Learned estimates of DFT results for known or invented materials (not simulated directly):

[ML-r2SCAN] Al3Fe16Ni4Pt2Rh3 (P1): estimated band gap = 0.00 eV
[ML-r2SCAN] tetragonal Ba₆Zn₈Cu₄Ge₉Pt₃ (#115): estimated band gap = 0.00 eV
[ML-r2SCAN+rVV10] Ba4Rh3Bi8 (P-6m2): estimated band gap = 0.00 eV
[ML-r2SCAN] tetragonal Cs₂Np₂SiH₅F₇ (#107): estimated band gap = 1.41 eV